ML-r²SCAN+rVV10 with HSE06 band edges gives MoP (101̄0) on top of Cu₂O (110) (remark: this method failed a lab check) an n-type barrier height of 1.08 eV. ML-r²SCAN+rVV10 with HSE06 band edges predicts that Li (100) on top of ZnTiO₃ (0001) (remark: this method failed a lab check) has an n-type barrier height of 0.57 eV.